Estimates, from a fitted model

For each compound: ML-estimated average volume per atom [Å³]; ML-estimated hardness [GPa]; ML-estimated bulk modulus [GPa]
Mg2KO5 | 12.6 4.5 68
C24H20BLi | 10.2 1.9 9.3
Mo5Rb4H4Te2O23 | 14.9 2.4 31.3
SrKSiSe4 | 29 1.6 22.3
SrSc2C2O8 [Immm] | 11.9 5.3 94
In7Co2La3 | 24 3.4 70
PtP4Na4O10 | 13.7 3.1 43.8
Sb2H6C3SF14 | 12.9 1.0 10.0